trigonal YCrUO6 in P-31c, no. 163, temperature: 300 K by ML-r²SCAN+U -> lattice part of the thermal conductivity along c 7.6 W m-1 K-1